Rough figures, taken from calculations and perturbed at random

Task: estimate the approximate HSE06 result for the Be_C-P_C pair in diamond.
Answer: binding energy of the pair in charge state -1 1.69 eV

Task: estimate the approximate HSE06 result for the P_Te substitutional defect directly beside the In_Cd substitutional defect in zinc-blende CdTe.
Answer: binding energy (positive if they attract) (In_Cd(+1) + P_Te(-1) → In_Cd–P_Te(0)) 0.33 eV

Task: estimate the approximate HSE06 result for a nearest-neighbor pair of interstitial lithium and a Zr_Hf substitution in monoclinic HfO2.
Answer: binding energy (positive if they attract) (Zr_Hf(0) + Li_i(+1) → Zr_Hf–Li_i(+1)) -0.25 eV

Q: What does approximate HSE06 give for the N_O-N_O complex in crystalline InGaZnO4, with Ga and Zn ordered in rows (remark: N_O–N_O(+3) may not be converged; the host may rearrange around N_O(+3); N_O(+3) may not be converged)?
A: The fixed-charge binding energy (q = +3) is 3.45 eV.

Q: What does approximate HSE06 give for the nearest-neighbour configuration of a single F atom replacing O and Mg on the Ti sublattice in anatase TiO2?
A: The pair binding energy for a Fermi level at mid-gap is 0.4 eV.

Task: estimate the approximate HSE06 result for the Be_Al-V_Al pair in wurtzite AlN (remark: Be_Al–v_Al can rearrange into a lower defect; v_Al can rearrange into a lower defect).
Answer: reaction energy gain for Be_Al(-1) + v_Al(-2) → Be_Al–v_Al(-3) -0.53 eV

Q: What does approximate HSE06 give for a single Sb atom replacing Si next to the B_Si substitutional defect in zinc-blende SiGe (an ordered alloy) (remark: B_Si(-1) can rearrange into a lower defect)?
A: The fixed-charge binding energy (q = 0) is 0.71 eV.

Q: What does approximate HSE06 give for one H atom in an interstitial position next to a vacant Sr site in tetragonal SrTiO3 (I4/mcm) (remark: sensitive to the host's soft mode; the perfect host can distort, which the reference lacks; the host may rearrange around v_Sr(0))?
A: The E_B (neutral) is 3.54 eV.

Q: What does approximate DFT-HSE06 give for a defect pair of substitutional Al on the Si site and substitutional vanadium on the Si site in 4H-SiC?
A: The binding energy (positive if they attract) (Al_Si(-1) + vanadium_Si(+1) → Al_Si–vanadium_Si(0)) is 0.88 eV.

Task: estimate the approximate HSE06 result for germanium in place of one aluminum atom beside fluorine on the oxygen site in α-Al2O3.
Answer: association energy for F_O(+1) + Ge_Al(+1) → F_O–Ge_Al(+2) -0.94 eV

Task: estimate the approximate HSE06 result for the S_N-V_B complex in cubic BN.
Answer: binding energy (positive if they attract) (Fermi level at mid-gap) 4.1 eV

Task: estimate the approximate HSE06 result for the Ga_Si-S_O pair in low quartz (SiO2).
Answer: binding energy for Ga_Si(0) + S_O(+1) → Ga_Si–S_O(+1) 2.86 eV

Q: What does approximate HSE06 give for a Ca atom occupying a Ga site next to an extra, interstitial H atom in β-Ga2O3?
A: The neutral binding energy is 4.38 eV.

Task: estimate the approximate HSE06 result for nitrogen in place of one oxygen atom paired with a H_i interstitial in rhombohedral LaAlO3 (R-3c).
Answer: association energy for N_O(+3) + H_i(+1) → N_O–H_i(+4) -0.23 eV

Q: What does approximate HSE06 give for C on N's site next to P on Si's site in Si2N2O (Cmc21)?
A: The binding energy of the pair in charge state +1 is 0.33 eV.

Q: What does approximate HSE06 give for In in place of one Si atom next to Pt at a Si site in silicon?
A: The complex binding energy for total charge 0 is 0.96 eV.